Rough figures, taken from calculations and perturbed at random.

Density functional theory with approximate r2SCAN meta-GGA puts the binding energy Eb (positive if bound) for (N_O–Hᵢ) (q = -2) from N_O (q = -1) + Hᵢ (q = -1) for the Hᵢ-N_O complex in C-type Y₂O₃ at about -0.10 eV.
The approximate r2SCAN meta-GGA binding energy Eb (positive if bound) for (F_O–In_Ga) (q = +1) from F_O (q = +1) + In_Ga (q = 0) for the In_Ga-F_O complex in β-Ga₂O₃ (No. 12) is about -0.15 eV.
[approximate HSE06 hybrid DFT] The binding energy Eb (positive if bound) for (N_O–Sc_Hf) (q = 0) from N_O (q = +1) + Sc_Hf (q = -1) for the Sc_Hf-N_O complex in HfZrO₄ (No. 7, ordered alloy) is 0.2 eV.
The binding energy Eb (positive if bound) for (Re_Mo–V_S) (q = -1) from Re_Mo (q = 0) + V_S (q = -1) obtained with approximate r2SCAN meta-GGA for the V_S-Re_Mo complex in 2H-MoS₂ (remark: the donor level of Re_Mo is probably too deep) is about 1.05 eV.
The approximate PBE0 binding energy Eb (positive if bound) for (C_O–C_O) (q = -4) from C_O (q = -2) + C_O (q = -2) for the C_O-C_O complex in HfZrO₄ (No. 7, ordered alloy) (remark: a level of C_O–C_O may be missing) is about -0.5 eV.
Within approximate PBE0, the binding energy Eb (positive if bound) for (Mg_Zr–Y_Zr) (q = 0) from Mg_Zr (q = +1) + Y_Zr (q = -1) for the Y_Zr-Mg_Zr complex in monoclinic ZrO₂ (remark: the host may rearrange around Mg_Zr(+1)) comes to 0.8 eV.
Property: binding energy Eb (positive if bound) for (Ca_Al–V_Al) (q = -4) from Ca_Al (q = -1) + V_Al (q = -3); system: the V_Al-Ca_Al complex in sapphire (Al₂O₃) (remark: Ca_Al–v_Al(-4) may not be converged; Ca_Al–v_Al can rearrange into a lower defect; v_Al can rearrange into a lower defect); approximate r2SCAN meta-GGA value: about -0.93 eV.
For Al on Y's site next to F on O's site in cubic Y2O3 (Ia-3), the approximate HSE06 hybrid DFT binding energy Eb (positive if bound) for (Al_Y–F_O) (q = -1) from Al_Y (q = 0) + F_O (q = -1) is 0.8 eV.
The binding energy Eb (positive if bound) for (W_Hf–V_Hf) (q = -4) from W_Hf (q = 0) + V_Hf (q = -4) obtained with approximate PBE0 for the V_Hf-W_Hf complex in HfZrO₄ (No. 7, ordered alloy) (remark: W_Hf–v_Hf(-4) may not be converged; W_Hf–v_Hf can rearrange into a lower defect; v_Hf can rearrange into a lower defect; a level of W_Hf–v_Hf may be missing) is about 0.12 eV.
The entry for the V_O-N_O complex in wurtzite ZnO records the approximate r2SCAN meta-GGA binding energy Eb (positive if bound) for (N_O–V_O) (q = -1) from N_O (q = -1) + V_O (q = 0) as 0.32 eV.
For F on O's site next to a vacancy of Ge in α-quartz GeO2 (P3121) (remark: a lower state of F_O–v_Ge(+2) may be missing; F_O–v_Ge can rearrange into a lower defect; v_Ge can rearrange into a lower defect), the binding energy Eb (positive if bound) for (F_O–V_Ge) (q = +2) from F_O (q = +1) + V_Ge (q = 0) + h⁺ at the approximate HSE06 hybrid DFT level of theory is 4.39 eV.
Approximate HSE06 hybrid DFT puts the binding energy Eb (positive if bound) for Fermi energy at the valence band edge for the V_La-F_O complex in rhombohedral perovskite LaAlO₃ at about -0.12 eV.
In approximate r2SCAN meta-GGA, the binding energy Eb (positive if bound) for (C_O–F_O) (q = +7) from C_O (q = +6) + F_O (q = +1) associated with the F_O-C_O complex in alpha-Al₂O₃ (No. 167) (remark: C_O–F_O(+7) has rearranged away from the named sites; C_O–F_O(+7) may not be converged; C_O(+6) may not be converged) is -1.97 eV.
At the approximate HSE06 hybrid DFT level, the binding energy Eb (positive if bound) for Fermi energy at mid-gap for the Ga_Hf-Al_Zr complex in HfZrO₄ (No. 7, ordered alloy) is -0.16 eV.
Approximate r2SCAN meta-GGA predicts the binding energy Eb (positive if bound) for (Ti_Mg–V_Mg) (q = 0) from Ti_Mg (q = +2) + V_Mg (q = -2) for the V_Mg-Ti_Mg complex in rocksalt MgO to be 1.54 eV.
